Estimated by a model fitted to DFT

crystal, space group, case, method, remark, result
2H-moly disulfide, P6₃/mmc, pair made of a Ga-on-Mo substitution and an O-on-S substitution, ML-estimated HSE06, shallow levels aren't counted, ε(-1/-2) − Ev 0.58 eV
C (carbon), Fd3̄m, "interstitial Cu (Cuᵢ) diffusion, diamond-cubic, charge state -1", estimated r²SCAN, -, migration barrier 1.5 eV
alpha-quartz silicon(IV) oxide, P3₂21, pair made of a Na-on-Si substitution and a P-on-Si substitution, estimated HSE06, shallow levels aren't counted, ε(+1/0) − Ev 1.28 eV
zincblende SiGe, -, "pair made of a C-on-Si substitution and interstitial vanadium, ordered arrangement of the alloy atoms", ML-predicted HSE06, -, E_bind (> 0 is attractive) for (C(Si)-vanadiumᵢ)[+2] formed from C(Si)[0] + vanadiumᵢ[+2] 0.26 eV
α-Al2O3, R-3c, Ca on Al's site next to Sn on Al's site, ML-estimated HSE06, shallow levels aren't counted, ε(+1/0) − Ev 0.66 eV
CuAu-type GaInAs₂, -, "pair made of an Ag-on-In substitution and a Ge-on-In substitution, ordered arrangement of the alloy atoms", ML-HSE06, -, E_bind (> 0 is attractive) for (Ag(In)-Ge(In))[-1] formed from Ag(In)[-2] + Ge(In)[+1] 0.52 eV
baddeleyite (zirconium(IV) oxide), -, pair made of a Cl-on-O substitution and a Se-on-O substitution, ML-predicted HSE06, shallow levels aren't counted, ε(+1/0) − Ev 4.8 eV
InGaZnO₄ (indium gallium zinc oxide), P2/m, "pair made of a Be-on-Ga substitution and a Sr-on-Zn substitution, ordered arrangement of the alloy atoms", surrogate HSE06, shallow levels aren't counted, ε(0/-1) − Ev 0.97 eV